- monolayer ZrSe2/ZrSiTe interface: ML-r2SCAN+rVV10 unrelaxed work of separation 0.27 J/m²
- monolayer antimonene/Ir(110) interface: ML-r2SCAN+rVV10 unrelaxed work of separation 3.72 J/m²
- monolayer antimonene on Nb2CS2: ML-r2SCAN+rVV10 unrelaxed work of separation 0.30 J/m²
- monolayer MoSSe (S side down)/ZrSiTe interface: ML-r2SCAN+rVV10 unrelaxed work of separation 0.29 J/m²
- monolayer Bi2Te3 on Ta(111): ML-r2SCAN+rVV10 unrelaxed work of separation 4.16 J/m²
- monolayer PtSe2/CuZn(110) interface: ML-r2SCAN+rVV10 unrelaxed work of separation 0.92 J/m²
- monolayer SnO/MoSi2(110) interface: ML-r2SCAN+rVV10 unrelaxed work of separation 1.30 J/m²
- monolayer ZrS2/TiSe2 interface: ML-r2SCAN+rVV10 unrelaxed work of separation 0.26 J/m²
- monolayer α-In2Se3 (octahedral In down)/Nb(110) interface: ML-r2SCAN+rVV10 unrelaxed work of separation 5.91 J/m²
- monolayer α-In2Se3 (octahedral In down) on Al(100): ML-r2SCAN+rVV10 unrelaxed work of separation 4.03 J/m²
- monolayer GeS on Sb(01-12): ML-r2SCAN+rVV10 unrelaxed work of separation 0.40 J/m²
- monolayer InSe/Ag(100) interface: ML-r2SCAN+rVV10 unrelaxed work of separation 0.60 J/m²
- monolayer α-In2Se3 (tetrahedral In down) on TiN(100): ML-r2SCAN+rVV10 unrelaxed work of separation 0.57 J/m²
- monolayer phosphorene/RuO2(110) interface: ML-r2SCAN+rVV10 unrelaxed work of separation 2.14 J/m²
- monolayer ZrS2/VS2 interface: ML-r2SCAN+rVV10 unrelaxed work of separation 0.25 J/m²
- monolayer MoS2 on Mo(100): ML-r2SCAN+rVV10 unrelaxed work of separation 2.69 J/m²